{"compound": "α-Al(100)/trigonal SrZn2As2(0001)", "method": "ML-r2SCAN+rVV10 with HSE06 band edges", "remark": "this method failed a lab check", "Schottky barrier to the conduction band [eV]": 0.69}
{"compound": "Pm-3m CuAu3(110) on Fm-3m MgO(100), fit 2", "method": "ML-r2SCAN+rVV10 with HSE06 band edges", "remark": "this method failed a lab check", "Schottky barrier to the conduction band [eV]": 3.64}
{"compound": "bct Pa(101)/tetragonal SnO2(100)", "method": "ML-r2SCAN+rVV10 with HSE06 band edges", "remark": "this method failed a lab check", "Schottky barrier to the conduction band [eV]": -0.68}
{"compound": "cubic Fe4N(100)/tetragonal Ba4As2O(001)", "method": "ML-r2SCAN+rVV10 with HSE06 band edges", "remark": "this method failed a lab check", "Schottky barrier to the conduction band [eV]": -0.01}
{"compound": "cubic ScAs(100)/rock-salt LiF(100)", "method": "ML-r2SCAN+rVV10 with HSE06 band edges", "remark": "this method failed a lab check", "Schottky barrier to the conduction band [eV]": 5.05}
{"compound": "D022 NbGa3(101)/rhombohedral KYS2(0001)", "method": "ML-r2SCAN+rVV10 with HSE06 band edges", "remark": "this method failed a lab check", "Schottky barrier to the conduction band [eV]": 2.87}
{"compound": "fcc Au(100)/hexagonal SrAs(10-10)", "method": "ML-r2SCAN+rVV10 with HSE06 band edges", "remark": "this method failed a lab check", "Schottky barrier to the conduction band [eV]": 0.08}
{"compound": "MAX-phase Zr2InN(0001)/rhombohedral NaYS2(0001)", "method": "ML-r2SCAN+rVV10 with HSE06 band edges", "remark": "this method failed a lab check", "Schottky barrier to the conduction band [eV]": 2.00}